Estimates, from a fitted model

ML-estimated hardness [GPa]
P$_{2}$ScGa (Fm$\bar{3}$m): 6.6
Cu$_{2.1}$Zn$_{1.04}$Ge$_{0.53}$Si$_{0.344}$Sn$_{0.086}$Se$_{4}$: 3.08
LiAgS: 0.82
Ca$_{0.931}$Mg$_{2.061}$Al$_{0.0064}$As$_{0.0016}$: 2.03
FeIrNiSi: 5.9
V$_{0.29}$Cr$_{2.71}$ (Fd$\bar{3}$m): 7.7
CoB$_{2}$: 16.3
Ta$_{0.96}$Re$_{0.04}$: 2.31
TaGe: 7.3
Nb0.72Rh0.28: 6.5
Nb4CuC3: 9.5
CrFeCoPd: 1.93
SmZn2B2: 7.8
TiSiO4: 15.0
AlIr3: 6.3
HfZrTaFeC5N: 19.2